Surrogate-model predictions for possibly hypothetical materials (not first-principles results).

monoclinic Pb12Ag3NaCl28 (C2/m) | ML-r2SCAN+rVV10 | CBM effective mass: 1.01 m0
triclinic C16H12FNO2S (P-1) | ML-r2SCAN+rVV10 | CBM effective mass: 7.5 m0
tetragonal Th3Li6SrBa2F24 (I-4m2) | ML-r2SCAN meta-GGA | CBM effective mass: 15.1 m0
monoclinic Fe2Hf2O5 (C2/m) | ML-r2SCAN+U | CBM effective mass: 1.38 m0
monoclinic TiAgLiSe3 (P21/m) | ML-r2SCAN meta-GGA | CBM effective mass: 1.39 m0
rhombohedral Pb3Na2S4 (R-3m) | ML-r2SCAN+rVV10 | CBM effective mass: 0.30 m0
K2MnO5 (P4mm) | ML-r2SCAN+rVV10 | CBM effective mass: 6.6 m0
Ni5Si2O8(SO4) (Pnma) | ML-r2SCAN meta-GGA | CBM effective mass: 11.5 m0
orthorhombic Na2NH5 (Cmmm) | ML-r2SCAN+rVV10 | CBM effective mass: 0.58 m0
rhombohedral YFrNa2At6 (R3) | ML-r2SCAN+rVV10 | CBM effective mass: 1.67 m0
tetragonal NbMgLiO4 (P4322) | ML-r2SCAN meta-GGA | CBM effective mass: 2.13 m0
trigonal Fr2ZrB2O6 (P3221) | ML-r2SCAN meta-GGA | CBM effective mass: 0.71 m0
monoclinic InCuCaF7 (C2) | ML-r2SCAN+U | CBM effective mass: 28 m0
Cs2Ge2Se5 (P-43m) | ML-r2SCAN+rVV10 | CBM effective mass: 0.76 m0
Sr2Cd3Cu3P17 (Pnma) | ML-r2SCAN meta-GGA | CBM effective mass: 0.61 m0
triclinic Si12H12MgO12 (P-1) | ML-r2SCAN+rVV10 | CBM effective mass: 2.9 m0